Surrogate-model predictions

Within ML-predicted HSE06, Y on Hf's site next to interstitial Mn in monoclinic HfO2 in P21/c is found to have an association energy for Y_Hf[-] + Mnᵢ[-] -> (Y_Hf-Mnᵢ)[2-] (energy cost of separating the pair) of -0.02 eV.